Q: What does ML-r2SCAN+rVV10 give for Ru(0001) on LiGaO2(100) (β-NaFeO2 structure) (remark: this method failed a lab check)?
A: The work of separation is 2.2 J/m2.